Calculated results with some random noise added

{"formula": "HfZrO₄", "sg": "#7", "case": "(Ga_Hf + W_Hf) complex, chemically ordered alloy", "xc": "approximate hybrid DFT (HSE06)", "remark": "some electrons of Ga_Hf–W_Hf(-4) may be the host's own; a level of Ga_Hf–W_Hf may be missing", "transition level above valence band (-2/-4) [eV]": 5.44}
{"formula": "α-Al₂O₃", "sg": "#167", "case": "(Hf_Al + N_O) complex", "xc": "approximate hybrid DFT (HSE06)", "transition level above valence band (+2/+1) [eV]": 0.64}